Surrogate-model predictions

According to estimated HSE06, N on O's site next to Sn on Al's site in α-Al2O3 [R-3c] has a complex binding energy, N_O(+1) + Sn_Al(+1) → N_O–Sn_Al(+2) of -0.09 eV.

According to ML-estimated HSE06, a nearest-neighbor pair of an extra, interstitial Cr atom and a N atom occupying an O site in monoclinic HfO2 [P21/c] has a binding energy with pair and constituents neutral of 2.84 eV.

At the surrogate HSE06 level, the Sr_Ti-H_i pair in anatase TiO2 [I41/amd] shows a binding energy (positive if they attract) (Sr_Ti(0) + H_i(+1) → Sr_Ti–H_i(+1)) of 0.19 eV.

According to estimated HSE06, the P_O substitutional defect directly beside Ti substituting for Sn in alpha-SnO has a binding energy of the pair in charge state -1 of 0.07 eV.

At the surrogate HSE06 level, a vacancy on the O sublattice next to a single P atom replacing Zr in baddeleyite (ZrO2) shows a binding energy (positive if they attract) (between neutral defects) of 1.49 eV.

According to estimated HSE06, a complex of a single F atom replacing N and one C atom in place of a host N atom at nearest-neighbour separation in wurtzite GaN has a binding energy (positive if they attract) (Fermi level at mid-gap) of 1.12 eV.

At the surrogate HSE06 level, the first-neighbour pair formed by Al at a site normally held by Si and Zn at a site normally held by Si in diamond cubic Si shows a binding energy (positive if they attract) (Fermi level at the conduction band's bottom) of -0.46 eV.

At the ML-predicted HSE06 level, Cl substituting for C adjacent to N on the C sublattice in diamond (C) shows a binding energy for Cl_C(0) + N_C(-1) → Cl_C–N_C(-1) of 4.03 eV.

According to estimated HSE06, substitutional Zr on the In site next to the Ba-on-In substitution in zinc-blende InP has an energy released by the reaction Ba_In(0) + Zr_In(+1) → Ba_In–Zr_In(+1) of 0.19 eV.

At the ML-HSE06 level, a Zn atom occupying an Al site next to a Li interstitial in wurtzite AlN shows a binding energy with pair and constituents neutral of 5.6 eV.

At the surrogate HSE06 level, the Be_Sr substitutional defect next to the P-on-Ti substitution in tetragonal SrTiO3 [I4/mcm] shows a binding energy for Be_Sr(+1) + P_Ti(+1) → Be_Sr–P_Ti(+2) of 0.22 eV.

According to ML-HSE06, substitutional tellurium on the oxygen sublattice beside phosphorus on the zirconium site in HfZrO4 [Pc] (an ordered alloy) has a binding energy for E_F pinned at mid-gap of 1.79 eV.

According to estimated HSE06, substitutional Te on the O site adjacent to Ta at a site normally held by Ga in InGaZnO4 [P2/m] (an ordered alloy) has a binding energy (attraction positive) for Ta_Ga(+2) + Te_O(+2) → Ta_Ga–Te_O(+4) of -0.97 eV.

According to ML-HSE06, a Ca_C substitution paired with P at a C site in 4H-SiC has a fixed-charge binding energy (q = +1) of 0.34 eV.

According to ML-estimated HSE06, phosphorus substituting for fluorine next to zinc in place of one calcium atom in CaF2 [Fm-3m] has a defect-pair binding energy for P_F(+6) + Zn_Ca(0) → P_F–Zn_Ca(+6) of 1.72 eV.

At the ML-HSE06 level, Te on O's site next to a vacancy of Ga in β-Ga2O3 shows a neutral binding energy of 4.99 eV.

At the ML-HSE06 level, a complex of a Ga_N substitution and Sc on the Si site in β-Si3N4 [P63/m] shows a binding energy (positive if they attract) (Ga_N(+4) + Sc_Si(0) → Ga_N–Sc_Si(+4)) of 3.64 eV.

According to ML-estimated HSE06, Be on In's site next to N on O's site in c-In2O3 has a binding energy of the neutral pair of 1.45 eV.

According to ML-HSE06, the Co interstitial adjacent to substitutional Li on the Al site in cubic AlAs has an energy lowering upon pairing, Li_Al(-2) + Co_i(+1) → Li_Al–Co_i(-1) of 1.19 eV.

At the ML-HSE06 level, In on Zn's site next to a vacancy of Te in ZnTe [F-43m] shows a binding energy evaluated at the conduction band's bottom of 0.61 eV.

According to ML-estimated HSE06, a complex of antimony at a germanium site and an extra, interstitial carbon atom in germanium has a binding energy (Fermi level at the valence band's top) of 0.07 eV.

According to estimated HSE06, the first-neighbour pair formed by an interstitial N atom and an interstitial Cu atom in alpha-quartz GeO2 [P3121] has a binding energy for all-neutral constituents of 3.55 eV.

At the ML-estimated HSE06 level, the nearest-neighbour pair of F at an interstitial site and a single Mn interstitial in hafnon (HfSiO4) shows a binding energy (positive if they attract) (F_i(-1) + Mn_i(-1) → F_i–Mn_i(-2)) of 0.03 eV.

According to estimated HSE06, B on the Be site paired with a C_Be substitution in alpha-BeO has a binding energy associated with B_Be(-3) + C_Be(-2) → B_Be–C_Be(-5) of 1.38 eV.

According to ML-HSE06, Br on Te's site next to Mg on Cd's site in zinc-blende CdTe [F-43m] has a binding energy for Br_Te(+1) + Mg_Cd(0) → Br_Te–Mg_Cd(+1) of 0.2 eV.

At the surrogate HSE06 level, O occupying one N site and Cl on the N sublattice on neighbouring sites in orthorhombic Si2N2O shows an energy lowering upon pairing, Cl_N(+2) + O_N(+1) → Cl_N–O_N(+3) of -1.28 eV.

At the surrogate HSE06 level, a single Cu interstitial as a nearest neighbour of F occupying one N site in BN [F-43m] shows a binding energy of the +1 complex of 1.91 eV.

According to surrogate HSE06, P substituting for Si in the first coordination shell of Na on the Si sublattice in low quartz (SiO2) has a binding energy (positive if they attract) (Na_Si(-1) + P_Si(+1) → Na_Si–P_Si(0)) of 2.07 eV.

According to ML-predicted HSE06, Ca on W's site next to Ga on W's site in 2H-WS2 has a binding energy for E_F pinned at the conduction band's bottom of -1.67 eV.

At the ML-HSE06 level, Al in place of one W atom next to a Re atom occupying a W site in 2H-WSe2 [P63/mmc] shows a complex binding energy, Al_W(-3) + Re_W(+1) → Al_W–Re_W(-2) of 1.18 eV.

According to surrogate HSE06, the Ti_B substitutional defect immediately neighbouring Re substituting for B in cubic BAs has a reaction energy gain for Re_B(+1) + Ti_B(0) → Re_B–Ti_B(+1) of 0.49 eV.